compound; symmetry; system; theory; formation energy E_f [eV]
NiRhAl2; P4/mmm; neutral Ni vacancy, Ni-rich; ML-DFT (r2SCAN); 1.05
AlCd₂NaO₄; Pmn2₁; Va_O (q = 0) defect, under oxygen-rich conditions; ML-DFT (r2SCAN); 4.10
MoTeO₄; Pbcn; Va_O (q = 0) defect, under oxygen-rich conditions; ML-r²SCAN+rVV10; 3.31
HfNdSi; I4/mmm; Va_Si (q = 0) defect, under silicon-rich conditions; ML-DFT (r2SCAN); 3.28
Sr4CrSiGePd; Amm2; neutral Ge vacancy, Ge-rich; ML-DFT (r2SCAN); 2.62
OsIr3Al5; Cmmm; neutral Os vacancy, Os-rich; ML-DFT (r2SCAN); 1.22
Bi₂La₆AsSe₃; C2/m; Va_Se (q = 0) defect, under selenium-rich conditions; ML-r²SCAN+rVV10; 5.21
Al7BN8; Cm; neutral N vacancy, N-rich; ML-DFT (r2SCAN); 5.15
Sc₆BiTe₅; C2/m; Va_Bi (q = 0) defect, under bismuth-rich conditions; ML-r²SCAN+rVV10; 2.93
Ga₄HgSb₄Te; I-4; Va_Te (q = 0) defect, under tellurium-rich conditions; ML-r²SCAN+rVV10; 2.18
Ta₂Cr₃C₅; R-3m; Va_C (q = 0) defect, under carbon-rich conditions; ML-DFT (r2SCAN); -0.12
AlTi6O3; P-3m1; neutral O vacancy, O-rich; ML-DFT (r2SCAN); 5.48
C₅H₁₂N₂O; C2/c; Va_O (q = 0) defect, under oxygen-rich conditions; ML-DFT (r2SCAN); 3.56
CdPbTe₂; R-3m; Va_Te (q = 0) defect, under tellurium-rich conditions; ML-r²SCAN+rVV10; 1.95
Mg₂₄C₉As₄; I4/m; Va_As (q = 0) defect, under arsenic-rich conditions; ML-DFT (r2SCAN); 3.90
UMgHf₅Y₅N₁₂; Cmm2; Va_N (q = 0) defect, under nitrogen-rich conditions; ML-DFT (r2SCAN); 4.06
RbTeS₃; P-1; Va_S (q = 0) defect, under sulfur-rich conditions; ML-r²SCAN+rVV10; 0.27
C15H8F2O; Pmn21; neutral H vacancy, H-rich; ML-DFT (r2SCAN); 2.13
Na4BeGa3Ti3O12(AsO4); P1; neutral O vacancy, O-rich; ML-hybrid DFT (HSE06); 2.05
CdMoTe2; C2/m; neutral Te vacancy, Te-rich; ML-DFT (r2SCAN); 2.24
AgBiOSe; P4/nmm; Va_Se (q = 0) defect, under selenium-rich conditions; ML-DFT (r2SCAN); 1.96
BeK₂GeS₄; C2; Va_S (q = 0) defect, under sulfur-rich conditions; ML-DFT (r2SCAN); 1.84
Y3GeAl2; C2; neutral Al vacancy, Al-rich; ML-DFT (r2SCAN); 1.83
Mn₃SeO₆; R-3; Va_O (q = 0) defect, under oxygen-rich conditions; ML-r²SCAN+U; 2.33
WTaS₄; Pm; Va_S (q = 0) defect, under sulfur-rich conditions; ML-r²SCAN+rVV10; 2.81
Al₄Pt₂Fe; R-3m; Va_Al (q = 0) defect, under aluminum-rich conditions; ML-DFT (r2SCAN); 2.49
Cu₇Rh₃La₂; P2/m; Va_Rh (q = 0) defect, under rhodium-rich conditions; ML-DFT (PBEsol); 1.30
CuCeS₂; P2₁/c; Va_S (q = 0) defect, under sulfur-rich conditions; ML-DFT (r2SCAN); 3.77
Zn₃AuSn₂; P6/mmm; Va_Sn (q = 0) defect, under tin-rich conditions; ML-DFT (r2SCAN); 0.33
Ti₂UZrNa₂F₁₂; P-1; Va_Na (q = 0) defect, under sodium-rich conditions; ML-r²SCAN+U; 2.25
FeNi₃; Pm-3m; Va_Fe (q = 0) defect, under iron-rich conditions; ML-DFT (r2SCAN); 2.19
MnWB₂; Pmmn; Va_B (q = 0) defect, under boron-rich conditions; ML-DFT (r2SCAN); 0.95